ML-PBEsol predicts that Co$_{5}$Cu$_{4}$Si$_{3}$Ni$_{2}$ (I4mm, No. 107) has a formation energy of -0.3 eV per atom.